Rough figures, taken from calculations and perturbed at random

Formula, Case, Theory, Remark, Energy released by the reaction La_Hf(+1) + H_i(+1) → La_Hf–H_i(+2) [eV]
polar orthorhombic HfO2, nearest-neighbor pair of a H atom at an interstitial site and a La_Hf substitution, approximate HSE06, the host may rearrange around La_Hf–H_i(+2); the host may rearrange around La_Hf(+1), 0.08